A fitted model's guesses for known or invented materials (not first-principles results):

Fm-3m KCl(100) on P-3m1 HfS2(0001) by ML-r²SCAN+rVV10 with HSE06 band edges -> valence offset (film less substrate) -0.41 eV
ScVO4 (100) on top of ZrCl2 (0001) by ML-r²SCAN+rVV10 with HSE06 band edges -> valence offset (film less substrate) -3.76 eV
Fm-3m MgSe(100) on P-3m1 HfSe2(0001) by ML-r²SCAN+rVV10 with HSE06 band edges -> valence offset (film less substrate) 0.34 eV
SnO (001) on top of Si (100), fit 3 by ML-r²SCAN+rVV10 with HSE06 band edges -> valence offset (film less substrate) 0.31 eV
B6O (0001) on top of MoSe2 (0001) by ML-r²SCAN+rVV10 with HSE06 band edges -> valence offset (film less substrate) -2.09 eV
Pnma PrScO3(100) on P2/c InTaO4(010) by ML-r²SCAN+rVV10 with HSE06 band edges (remark: 4f levels left out) -> valence offset (film less substrate) 0.43 eV
monoclinic Al2O3 (100) on top of Mg3NF3 (100) by ML-r²SCAN+rVV10 with HSE06 band edges -> valence offset (film less substrate) -1.24 eV
GaAs (110) on top of SrGd2O4 (001) by ML-r²SCAN+rVV10 with HSE06 band edges (remark: 4f levels left out) -> valence offset (film less substrate) 2.52 eV
Si3Ge (112) [diamond structure (110)] on top of Rb2Se (110), fit 2 by ML-r²SCAN+rVV10 with HSE06 band edges -> valence offset (film less substrate) 1.82 eV
GeSb2Te4 (0001) on top of Bi2Te2Se (0001) by ML-r²SCAN+rVV10 with HSE06 band edges -> valence offset (film less substrate) 0.67 eV
Pm-3m SrTiO3(100) on P-4m2 InGaP2(100) [zincblende (110)] by ML-r²SCAN+rVV10 with HSE06 band edges -> valence offset (film less substrate) -2.19 eV
Fm-3m Mg2Ge(110) on F-43m InP(100), fit 2 by ML-r²SCAN+rVV10 with HSE06 band edges -> valence offset (film less substrate) 0.86 eV
CdZnTe2 (001) [zincblende (100)] on top of Bi2TeO5 (100) by ML-r²SCAN+rVV10 with HSE06 band edges -> valence offset (film less substrate) 2.02 eV
CdCN2 (11-20) on top of SiGe (110) by ML-r²SCAN+rVV10 with HSE06 band edges -> valence offset (film less substrate) -1.92 eV
SrWO4 (101) on top of TiO2 (110) [P42/mnm] by ML-r²SCAN+rVV10 with HSE06 band edges -> valence offset (film less substrate) -0.34 eV
Ar (111) on top of CaIn2P2 (10-10) by ML-r²SCAN+rVV10 with HSE06 band edges -> valence offset (film less substrate) -7.25 eV
Imma Zn2SnO4(100) [spinel (110)] on P63/mmc WSe2(0001) by ML-r²SCAN+rVV10 with HSE06 band edges -> valence offset (film less substrate) -1.65 eV
cubic HfO2 (111) on top of CeO2 (111), fit 2 by ML-r²SCAN+rVV10 with HSE06 band edges -> valence offset (film less substrate) 0.29 eV
RbTmS2 (0001) on top of BaLa2P4 (011) [Fddd] by ML-r²SCAN+rVV10 with HSE06 band edges (remark: 4f levels left out) -> valence offset (film less substrate) -1.11 eV
KCl (100) on top of orthorhombic SrZrO3 (010) by ML-r²SCAN+rVV10 with HSE06 band edges -> valence offset (film less substrate) -0.69 eV
YScO3 (001) on top of LaSeF (10-12) by ML-r²SCAN+rVV10 with HSE06 band edges -> valence offset (film less substrate) -1.29 eV
MgAl2C2 (10-11) on top of YCuS2 (101) by ML-r²SCAN+rVV10 with HSE06 band edges -> valence offset (film less substrate) 1.21 eV
NaCl (100) on top of Sr3V2O8 (0001) by ML-r²SCAN+rVV10 with HSE06 band edges -> valence offset (film less substrate) -0.49 eV
Pnnm RuAs2(010) on Fd-3m C(100) by ML-r²SCAN+rVV10 with HSE06 band edges -> valence offset (film less substrate) 0.15 eV
Ga7Te10 (01-12) on top of K2HgO2 (001) by ML-r²SCAN+rVV10 with HSE06 band edges -> valence offset (film less substrate) 0.47 eV
LuPO4 (110) on top of Cu2CdSiSe4 (010) by ML-r²SCAN+rVV10 with HSE06 band edges -> valence offset (film less substrate) -3.57 eV
MgAl2O4 (110) on top of SrZnO2 (001) by ML-r²SCAN+rVV10 with HSE06 band edges -> valence offset (film less substrate) -1.04 eV
CaTe (100) on top of TlF (100) by ML-r²SCAN+rVV10 with HSE06 band edges -> valence offset (film less substrate) 2.01 eV
hexagonal MoS2 (0001) on top of MgRh2O4 (110) by ML-r²SCAN+rVV10 with HSE06 band edges -> valence offset (film less substrate) 0.45 eV
Fm-3m MgO(100) on I41/amd GdVO4(110) by ML-r²SCAN+rVV10 with HSE06 band edges (remark: 4f levels left out) -> valence offset (film less substrate) 1.62 eV
SiC (110) [F-43m] on top of CuInSe2 (101) by ML-r²SCAN+rVV10 with HSE06 band edges -> valence offset (film less substrate) -0.93 eV
Aem2 Bi2TeO5(100) on Pn-3m SiC2N4(100) by ML-r²SCAN+rVV10 with HSE06 band edges -> valence offset (film less substrate) 0.33 eV